Estimated by a model fitted to DFT

| crystal | method | ideal work of separation (W_sep) [J/m²] |
|---|---|---|
| cubic TiIr3(111) with a cubic TbMg(110) overlayer | ML-estimated r2SCAN+rVV10 | 3.63 |
| cubic Li2O(111) with a rhombohedral Bi2Te2Se(0001) overlayer | ML-estimated r2SCAN+rVV10 | 0.27 |